These notes report only estimates from a machine-learned model of what the named methods would give, not calculations or measurements. Some random noise has been added.

For one In atom in place of a host Ge atom in the first coordination shell of Co at an interstitial site in SiGe (remark: all defects neutral), ML-HSE06 gives the pair binding energy as about 1.50 eV.
In this work, the binding energy (neutral pair relative to its separate neutral parts, positive if bound) for SiGe (F-43m) containing Se occupying one Si site and a single Ru atom replacing Si as nearest neighbours at the ML-HSE06 level is about 1.35 eV.
Modelling Br substituting for Ge with Cu substituting for Ge as its nearest neighbour in SiGe with ML-HSE06, one finds that the pair stabilization energy (energy saved by combining two neutral defects into a neutral complex) is 1.6 eV.
If you need the overall binding energy for a single MgZn2V defect in germanium (remark: all defects neutral), ML-HSE06 gives 3.22 eV.
What does ML-HSE06 give for the sequential binding energy (energy with which the preformed neutral cluster holds one further neutral interstitial) of interstitial F attached to a complex of one vacancy and four In on adjoining lattice sites in silicon? 1.9 eV.
In ML-HSE06, the binding energy of the added interstitial associated with the Pd interstitial trapped by a cluster of four P substituted next to a vacancy in germanium (remark: all defects neutral) is 3.14 eV.
The entry for silicon with Mn at an interstitial site sitting right next to H on a host lattice site records the ML-HSE06 neutral binding energy (referenced to the two isolated neutral defects, positive if pairing is favoured) as 2.9 eV.
In the case of S at an interstitial site added to a monovacancy with three Zn substituted in its first shell in Si, the neutral-interstitial binding energy from ML-HSE06 is 5.4 eV.
Our ML-HSE06 estimate of the neutral-interstitial binding energy for the Te3V cluster in Ge (Fd-3m) with one F atom in an interstitial position attached is 1.5 eV.
Evaluating the neutral-pair binding energy (positive when the pair is more stable than its separate neutral parts) for a complex of interstitial N and vanadium occupying one Si site at nearest-neighbour separation in SiGe with ML-HSE06 gives 2.79 eV.
If ML-HSE06 is used for silicon with Cd on a host lattice site sitting right next to Re occupying one Si site, the resulting binding energy (neutral pair relative to its separate neutral parts, positive if bound) is 0.00 eV.
Based on ML-HSE06, the neutral complex binding energy for In occupying one Si site in the first coordination shell of the Cd_Si substitutional defect in SiGe (F-43m) is estimated at about 0.09 eV.
If ML-HSE06 is used for one Cr atom in an interstitial position held at a vacancy decorated with two Al on adjacent substitutional sites in silicon, the resulting interstitial binding energy (relative to the existing neutral cluster and a distant neutral interstitial, positive if bound) is 2.59 eV.
In the ML-HSE06 description of a single Ti atom replacing Si in the first coordination shell of one Fe atom in an interstitial position in silicon (remark: all defects neutral), the binding energy is 1.1 eV.
With the ML-HSE06 functional, the binding energy (cost of moving the two defects far apart, all species neutral) for La occupying one Ge site and Mo on the Ge sublattice in adjacent positions in the Ge lattice works out to 1.9 eV.
For one Cu atom in place of a host Ge atom as a nearest neighbour of Se at a site normally held by Ge in Ge (Fd-3m), ML-HSE06 gives the pair binding energy (energy of the isolated neutral defects minus that of the neutral pair) as 2.1 eV.
Using ML-HSE06, we find that the trapping energy (energy released when the neutral cluster binds one more neutral interstitial) for S at an interstitial site added to a monovacancy with four Se substituted in its first shell in germanium is 1.45 eV.
